Estimates, from a fitted model

compound | ML-estimated fundamental band gap [eV]
AgInSiS$_4$, 2.89
CsPbBr$_{0.8}$Cl$_{2.2}$, 2.75
BaAl$_2$GaAgO$_6$, 3.76
RbDyHgS$_3$, 3.05
NaZnFeO$_3$, 2.23
Y4AgSbPbS9, 1.86
K$_2$SnI$_{2.49}$Br$_{3.51}$, 1.93
rhombohedral NaLaTe$_2$ (R$\bar{3}$m), 2.34
Cu$_2$CdGeSe$_{0.6}$S$_{3.4}$, 1.88
K$_3$Y$_{0.97}$Ce$_{0.03}$P$_2$O$_8$, 7.61
In$_2$P$_3$H$_{12}$V$_3$O$_{12}$, 3.00
NH14SmC4O8Br2, 4.91
BaNdAgS3, 2.49
LaTlGeS$_4$, 2.72
tetragonal PbSbO$_2$Cl$_{0.25}$I$_{0.75}$ (I4/mmm), 2.49
Ca$_3$Te$_2$MoO$_{10}$, 3.76
Zr$_{0.33}$Hf$_{0.67}$SSe, 1.29
Cs$_2$CuCl$_{1.03}$Br$_{2.97}$, 1.79
P1 RbH2(ClO3)3, 7.68
KAlS$_2$, 4.48
TaCu2S4Ag, 2.71
BaCdZn5S6Se, 2.90
GaZr$_4$S$_8$, 1.07
KYbV$_{1.84}$As$_{0.16}$O$_7$, 3.08
HgCl$_{0.7}$I$_{0.3}$, 2.87
Ca$_{0.98}$Ce$_{0.02}$AgAs, 0.54
NaInW$_2$O$_6$, 1.13
Sr$_{1.9}$Cd$_{0.1}$CrReO$_6$, 0.18
Cd$_{12}$Ge$_{17}$B$_{7.8}$Bi$_{0.2}$O$_{58}$, 4.32
orthorhombic Li$_2$Zn$_{0.92}$Hg$_{0.08}$GeS$_4$ (Pna2$_1$), 3.12
Nd$_2$NiS$_4$, 1.34
Na2Hg3(GeO4)2, 2.95